These calculated values have been blurred a little, so none is exact.

With the approximate HSE functional, the barrier to migration in the [0 0 1] direction for diffusion of the Ge<sub>Zr</sub>-Vac<sub>Zr</sub> complex in monoclinic ZrO<sub>2</sub> (net charge -4) works out to about 2.6 eV.
Approximate r2SCAN+rVV10 with HSE06 band edges VBM of PtO<sub>2</sub> relative to Sb<sub>2</sub>Te<sub>3</sub> for Sb<sub>2</sub>Te<sub>3</sub>/PtO<sub>2</sub> bilayer (remark: this method failed a lab check: barrier for holes): -2.28 eV.
Using approximate r²SCAN, we find that the binding energy E<sub>b</sub> (energy cost of separating the pair) for Ca<sub>Al</sub>[−1] + Si<sub>Al</sub>[−3] ⇌ (Ca<sub>Al</sub>-Si<sub>Al</sub>)[−4] for the Ca<sub>Al</sub>-Si<sub>Al</sub> complex in sapphire (Al<sub>2</sub>O<sub>3</sub>) (remark: some electrons of Ca_Al–Si_Al(-4) may be the host's own; the host may rearrange around Ca_Al–Si_Al(-4); some electrons of Si_Al(-3) may be the host's own) is 0.02 eV.
Method: approximate r²SCAN; property: segregation energy from bulk In<sub>0.25</sub>Ga<sub>0.75</sub>N; structure: As_N at the In<sub>0.25</sub>Ga<sub>0.75</sub>N/GaN(0001) interface (2.85×10¹⁴ cm⁻²); value: about -0.1 eV.
Entry for a vacancy of O next to a vacancy of O in cubic Y2O3 (Ia-3) (remark: at or just beyond a band edge in HSE06): approximate HSE (−1/−3) defect level above the top of the valence band = about 5.74 eV.
Q: What is the approximate HSE06 + spin-orbit coupling ΔSBH for electrons for silicon contacted by amorphous Ti<sub>0.50</sub>Si<sub>0.50</sub> (sample 9) with In in place of Si at site 4 of plane 4 (4 neighboring Si atoms)? A: 0.47 eV.
In this work, the n-type Schottky barrier for a HfW<sub>2</sub> contact on Si(111) (remark: this method failed its lab check) at the approximate r2SCAN with HSE06 band edges level is about 0.12 eV.
The migration barrier for 3D percolation for N migration by the interstitial mechanism in AlAs (F-43m, zinc-blende, charge -1), according to approximate r²SCAN, is 1.4 eV.
As for ZrSeS/Mo<sub>0.25</sub>W<sub>0.75</sub>Se<sub>2</sub> bilayer, the CBM of ZrSeS relative to Mo<sub>0.25</sub>W<sub>0.75</sub>Se<sub>2</sub> with approximate r2SCAN+rVV10 with HSE06 band edges comes out at about -1.27 eV.
Estimated binding energy E<sub>b</sub> (energy cost of separating the pair) for C<sub>O</sub>[+4] + Zr<sub>Al</sub>[+1] ⇌ (C<sub>O</sub>-Zr<sub>Al</sub>)[+5] for C on O's site next to Zr on Al's site in alpha-Al2O3 (R-3c) (remark: C_O–Zr_Al(+5) may not be converged; the host may rearrange around C_O–Zr_Al(+5); C_O(+4) may not be converged) (approximate PBE0): -1.4 eV.
Approximate r²SCAN unrelaxed work of separation for a crystalline Ti<sub>3</sub>MoC<sub>4</sub> gate on a-ZrO<sub>2</sub> (remark: a learned potential made the glass): 1.5 J m-2.
For P-3m1 SrMg2Bi2(10-11) on Pnma Li3PO4(100), approximate r2SCAN+rVV10 with HSE06 band edges gives the VBM of SrMg<sub>2</sub>Bi<sub>2</sub> relative to Li<sub>3</sub>PO<sub>4</sub> as about 5.07 eV.
Approximate r²SCAN predicts the band offset shift (In<sub>0.5</sub>Al<sub>0.5</sub>As − InP) for Sc replacing Al or In at the interface of In<sub>0.5</sub>Al<sub>0.5</sub>As grown on InP(001) (1.43×10¹⁴ cm⁻²) to be -0.01 eV.
This section concerns the F<sub>O</sub>-Vac<sub>O</sub> complex in ZnO, whose binding energy E<sub>b</sub> (energy cost of separating the pair) for neutral defects in approximate HSE is about -0.15 eV.
The binding energy E<sub>b</sub> (energy cost of separating the pair) for Fermi energy at the valence band edge obtained with approximate HSE for the As<sub>N</sub>-B<sub>Ga</sub> complex in GaN (remark: As_N–B_Ga(+4) may not be converged) is about 2.32 eV.
We report the approximate HSE06 + spin-orbit coupling E<sub>seg</sub> relative to the bulk for B_Si at the a-Zr<sub>0.50</sub>Si<sub>0.50</sub>/Si contact (sample 2, plane 2, site 2, neighbours: 1 Zr, 4 Si) as about -1.1 eV.
According to approximate HSE06 + spin-orbit coupling, the CBM of Hg<sub>0.125</sub>Zn<sub>0.875</sub>S relative to Hg<sub>0.0625</sub>Zn<sub>0.9375</sub>S<sub>0.875</sub>Se<sub>0.125</sub> for the interface of Hg<sub>0.0625</sub>Zn<sub>0.9375</sub>S<sub>0.875</sub>Se<sub>0.125</sub> with HgZnS (Hg content 12.5%), coherently strained to (001)-oriented ZnS equals -0.06 eV.
Turning to Mn_Ga at the InAs/GaSb(001) interface (1.33×10¹⁴ cm⁻²), the approximate r²SCAN segregation energy from bulk GaSb amounts to -0.06 eV.
